Approximate values from a learned model:

We ran ML-r2SCAN meta-GGA on Al2O3 with a crystalline AgCu overlayer (remark: a learned potential made the glass) and found that its work of separation W_sep without relaxation is 0.6 J/m^2.

When HfO2 with a Zn3Ba overlayer is calculated with ML-r2SCAN meta-GGA (remark: a learned potential made the glass), the work of separation W_sep without relaxation is 1.8 J/m^2.

We ran ML-r2SCAN meta-GGA on Ni3Co on amorphous ZrO2 (remark: a learned potential made the glass) and found that its work of separation W_sep without relaxation is 2.0 J/m^2.

When ZrO2 with an Os3Ta overlayer is calculated with ML-r2SCAN meta-GGA (remark: a learned potential made the glass), the work of separation W_sep without relaxation is 3.0 J/m^2.

When HfO2 with a Hf3Sb overlayer is calculated with ML-r2SCAN meta-GGA (remark: a learned potential made the glass), the work of separation W_sep without relaxation is 2.6 J/m^2.

We ran ML-r2SCAN meta-GGA on Al2O3 with a crystalline Ta3Zr overlayer (remark: a learned potential made the glass) and found that its work of separation W_sep without relaxation is 3.5 J/m^2.

We ran ML-r2SCAN meta-GGA on Al2O3 with a MoTa overlayer (remark: a learned potential made the glass) and found that its work of separation W_sep without relaxation is 2.7 J/m^2.

When HfO2 with a BaSc overlayer is calculated with ML-r2SCAN meta-GGA (remark: a learned potential made the glass), the work of separation W_sep without relaxation is 2.7 J/m^2.

When Al2O3 with a crystalline TiN overlayer, with 2 interfacial O atoms per nm² is calculated with ML-r2SCAN meta-GGA (remark: a learned potential made the glass), the work of separation W_sep without relaxation is 2.7 J/m^2.

We ran ML-r2SCAN meta-GGA on SiO2 with a Pt3Co overlayer (remark: a learned potential made the glass) and found that its work of separation W_sep without relaxation is 0.5 J/m^2.

We ran ML-r2SCAN meta-GGA on Sr3Mo on amorphous HfO2 (remark: a learned potential made the glass) and found that its work of separation W_sep without relaxation is 2.7 J/m^2.

We ran ML-r2SCAN meta-GGA on ZrO2 with a Pt3Tl overlayer (remark: a learned potential made the glass) and found that its work of separation W_sep without relaxation is 0.8 J/m^2.